In4SrS7(001) surface in P2_1 by ML-DFT (r2SCAN) → surface energy γ 0.43 J/m2